Values estimated by a neural network for known or invented materials

ML-r²SCAN+rVV10 run on amorphous Sn48W27Ge25 oxide (remark: a learned potential made the glass) finished: mass density ρ_m = 5.75 g/cm^3
ML-r²SCAN+rVV10 run on amorphous Zr61Ag23Si16 oxide (remark: a learned potential made the glass) finished: mass density ρ_m = 5.44 g/cm^3
ML-r²SCAN+rVV10 run on melt-quenched amorphous SiO2-K2O-P2O5 (molar ratio 70.1:18.8:11) (remark: a learned potential made the glass) finished: mass density ρ_m = 2.29 g/cm^3
ML-r²SCAN+rVV10 run on melt-quenched amorphous Te38Ge33Se23Ta6 (remark: a learned potential made the glass) finished: mass density ρ_m = 5.26 g/cm^3
ML-r²SCAN+rVV10 run on melt-quenched amorphous Al0.43Hf0.26Li0.19Si0.12O1.15N0.24 (remark: a learned potential made the glass) finished: mass density ρ_m = 5.05 g/cm^3
ML-r²SCAN+rVV10 run on amorphous Zn41In31Sn28 oxide (remark: a learned potential made the glass) finished: mass density ρ_m = 6.41 g/cm^3
ML-r²SCAN+rVV10 run on amorphous Sb47Ga18Te35 (remark: a learned potential made the glass) finished: mass density ρ_m = 5.83 g/cm^3
ML-r²SCAN+rVV10 run on melt-quenched amorphous Hf0.35Al0.34Si0.31O1.52N0.21 (remark: a learned potential made the glass) finished: mass density ρ_m = 5.44 g/cm^3
ML-r²SCAN+rVV10 run on melt-quenched amorphous Ta2O5-Sc2O3-SiO2-La2O3 (molar ratio 40:23.5:26.1:10.4) (remark: a learned potential made the glass) finished: mass density ρ_m = 6.12 g/cm^3
ML-r²SCAN+rVV10 run on melt-quenched amorphous GeO2-Al2O3-SiO2 (molar ratio 65.9:15.6:18.5) (remark: a learned potential made the glass) finished: mass density ρ_m = 3.36 g/cm^3
ML-r²SCAN+rVV10 run on amorphous Al57Hf16Si16Ti11 oxide (remark: a learned potential made the glass) finished: mass density ρ_m = 4.32 g/cm^3
ML-r²SCAN+rVV10 run on melt-quenched amorphous Hf0.6Mg0.32Si0.08O1.53N0.1 (remark: a learned potential made the glass) finished: mass density ρ_m = 7.47 g/cm^3
ML-r2SCAN meta-GGA run on amorphous Fe48Ni39Y13 (remark: a learned potential made the glass) finished: mass density ρ_m = 7.41 g/cm^3
ML-r²SCAN+rVV10 run on melt-quenched amorphous Sb48Se21Si18Te13 (remark: a learned potential made the glass) finished: mass density ρ_m = 5.10 g/cm^3
ML-r²SCAN+rVV10 run on melt-quenched amorphous Te85Co10In5 (remark: a learned potential made the glass) finished: mass density ρ_m = 5.78 g/cm^3
ML-r²SCAN+rVV10 run on amorphous Si46Al28Y15Ge11 oxide (remark: a learned potential made the glass) finished: mass density ρ_m = 3.15 g/cm^3
ML-r²SCAN+rVV10 run on melt-quenched amorphous Te64Fe36 (remark: a learned potential made the glass) finished: mass density ρ_m = 5.87 g/cm^3
ML-r2SCAN meta-GGA run on amorphous Fe80Co5Hf9B6 (remark: a learned potential made the glass) finished: mass density ρ_m = 8.64 g/cm^3
ML-r²SCAN+rVV10 run on melt-quenched amorphous Ta2O5-Nb2O5-SiO2 (molar ratio 41.1:20.2:38.7) (remark: a learned potential made the glass) finished: mass density ρ_m = 5.38 g/cm^3
ML-r²SCAN+rVV10 run on melt-quenched amorphous Nb2O5-WO3 (molar ratio 51.5:48.5) (remark: a learned potential made the glass) finished: mass density ρ_m = 4.34 g/cm^3
ML-r²SCAN+rVV10 run on melt-quenched amorphous HfO2-Ta2O5-ZrO2 (molar ratio 67.1:19.8:13.2) (remark: a learned potential made the glass) finished: mass density ρ_m = 8.54 g/cm^3
ML-r2SCAN meta-GGA run on melt-quenched amorphous P39Cu36Si14Au11 (remark: a learned potential made the glass) finished: mass density ρ_m = 6.27 g/cm^3
ML-r²SCAN+rVV10 run on melt-quenched amorphous SnO2-In2O3-La2O3-Na2O (molar ratio 64.9:23:6.8:5.4) (remark: a learned potential made the glass) finished: mass density ρ_m = 6.44 g/cm^3
ML-r²SCAN+rVV10 run on melt-quenched amorphous HfO2-Al2O3 (molar ratio 81.7:18.3) (remark: a learned potential made the glass) finished: mass density ρ_m = 7.99 g/cm^3
ML-r²SCAN+rVV10 run on melt-quenched amorphous Ga0.61Mg0.39O0.3N0.67 (remark: a learned potential made the glass) finished: mass density ρ_m = 4.41 g/cm^3
ML-r²SCAN+rVV10 run on melt-quenched amorphous Ga56Se29Ge15 (remark: a learned potential made the glass) finished: mass density ρ_m = 5.11 g/cm^3
ML-r²SCAN+rVV10 run on melt-quenched amorphous La2O3-SiO2 (molar ratio 75.4:24.6) (remark: a learned potential made the glass) finished: mass density ρ_m = 5.90 g/cm^3
ML-r²SCAN+rVV10 run on melt-quenched amorphous Al2O3-SnO2-ZrO2 (molar ratio 26.6:45.6:27.8) (remark: a learned potential made the glass) finished: mass density ρ_m = 5.15 g/cm^3
ML-r²SCAN+rVV10 run on melt-quenched amorphous Hf0.63P0.37O1.67N0.34 (remark: a learned potential made the glass) finished: mass density ρ_m = 6.79 g/cm^3
ML-r²SCAN+rVV10 run on melt-quenched amorphous Al0.56La0.24Y0.11Hf0.09O0.79N0.5 (remark: a learned potential made the glass) finished: mass density ρ_m = 5.01 g/cm^3
ML-r²SCAN+rVV10 run on amorphous Te51Ta43Al6 oxide (remark: a learned potential made the glass) finished: mass density ρ_m = 6.26 g/cm^3
ML-r²SCAN+rVV10 run on melt-quenched amorphous Sb45Te21Ag18Se16 (remark: a learned potential made the glass) finished: mass density ρ_m = 6.41 g/cm^3